Machine-learning estimates for known or invented materials (not first-principles results)

With ML-r2SCAN+rVV10, we obtain for S and Sn on each other's sites in Sn4SeS3 (P-43m) (charge: 0) an energy to exchange two nearby atoms of 2.89 eV.

With ML-r2SCAN, we obtain for the B–Ge antisite pair in triclinic Ba$_{3}$Ge$_{2}$B$_{6}$O$_{16}$ (P-1) (charge: 0) an energy to exchange two nearby atoms of 0.89 eV.

Calculations on the La–Hf antisite pair in trigonal La$_{2}$Hf$_{2}$O$_{7}$ (P3$_{1}$12) (charge: 0) with ML-r2SCAN yield an energy to exchange two nearby atoms of 2.21 eV.

With ML-r2SCAN, we obtain for Cu and Al on each other's sites in MgCu5Al7 (Imm2) (charge: 0) an energy to exchange two nearby atoms of 0.44 eV.